Note: every value here is a machine-learned estimate of the named method's result; none was calculated or measured. Some random noise has been added.

For reference, the ML-predicted HSE06 hybrid DFT binding energy (neutral pair from neutral constituents, energy released on pairing) for the (Ru_In + Alᵢ) complex in CuAu-I ordered In₀.₅Ga₀.₅As (P4̄m2, modeled as an ordered alloy) is 1.3 eV.
The table lists the ML-predicted r2SCAN+rVV10 relaxed adhesion energy (work per area to split the interface, minimized over which surface keeps the impurity) for Pt$_{3}$Sn(111)/O-ended PdCoO$_{2}$(0001) with Mn at 3.4 atoms per nm² between film and substrate (remark: this method has passed no lab check, and failed one on pairs that react) as 2.8 J m-2.
Result for the Sn_Si substitutional defect at the junction of La and Si(111) (remark: an idealized interface), ML-predicted r2SCAN meta-GGA level, interfacial segregation energy (energy at the preferred interface site, taking the semiconductor interior as zero): -0.3 eV.
The ML-predicted r2SCAN meta-GGA functional places the bulk-to-interface segregation energy for Sn occupying one Ge site at the interface of W$_{2}$B on Ge(110) (remark: an idealized interface) at 0.1 eV.
Q: What is the ML-predicted HSE06 hybrid DFT binding energy (positive if they attract) (between neutral defects) for La on Al's site next to Zr on Al's site in theta-Al2O3 (C2/m)? A: 0.2 eV.
